CuZn(110) on top of Sr-terminated orthorhombic perovskite-structured SrZrO3(010) by ML-r²SCAN+rVV10 (remark: this method failed a lab check) → work of separation 0.91 J m⁻²
TiAl(101) on top of orthorhombic perovskite-structured NaTaO3(001) by ML-r²SCAN+rVV10 (remark: this method failed a lab check) → work of separation 1.79 J m⁻²
Cu(111) on top of rock salt-structured HfC(110) by ML-r²SCAN+rVV10 (remark: this method failed a lab check) → work of separation 3.67 J m⁻²
Ba(110) on top of SnO2-terminated cubic perovskite-structured BaSnO3(001) by ML-r²SCAN+rVV10 (remark: this method failed a lab check) → work of separation 2.62 J m⁻²
Sb(0001) on top of N-terminated antiperovskite-structured Ti3AlN(111) by ML-r²SCAN+rVV10 (remark: this method failed a lab check) → work of separation 1.03 J m⁻²
Rh(001) on MgCO3(10−14) (calcite structure) by ML-r²SCAN+rVV10 (remark: this method failed a lab check) → work of separation 0.74 J m⁻²
Cu(111) on top of TiSi2(111) (C49 type) by ML-r²SCAN+rVV10 (remark: this method failed a lab check) → work of separation 2.76 J m⁻²
Sn(100) on top of C40-structured TaSi2(10−11) by ML-r²SCAN+rVV10 (remark: this method failed a lab check) → work of separation 1.75 J m⁻²
RuAl(110) on top of TaN(10−10) (tungsten carbide type) by ML-r²SCAN+rVV10 (remark: this method failed a lab check) → work of separation 2.85 J m⁻²
Fe(110) on Si-ended CoSi(111) (FeSi structure) by ML-r²SCAN+rVV10 (remark: this method failed a lab check) → work of separation 4.13 J m⁻²
Cd(0001) on top of rhombohedral trifluoride-structured AlF3(11−20) by ML-r²SCAN+rVV10 (remark: this method failed a lab check) → work of separation 0.22 J m⁻²
Ba(110) on top of lithium niobate-structured LiTaO3(10−10) by ML-r²SCAN+rVV10 (remark: this method failed a lab check) → work of separation 1.32 J m⁻²
La(111) on Nb2O5(110) (B-type pentoxide structure) by ML-r²SCAN+rVV10 (remark: this method failed a lab check) → work of separation 2.80 J m⁻²
Li(110) on top of rock salt-structured LiF(110) by ML-r²SCAN+rVV10 (remark: this method failed a lab check) → work of separation 0.55 J m⁻²
Sr(111) on MgAl2O4(001) (spinel structure) by ML-r²SCAN+rVV10 (remark: this method failed a lab check) → work of separation 0.58 J m⁻²
Al(111) on top of Zr-terminated orthorhombic perovskite-structured SrZrO3(101) by ML-r²SCAN+rVV10 (remark: this method failed a lab check) → work of separation 1.21 J m⁻²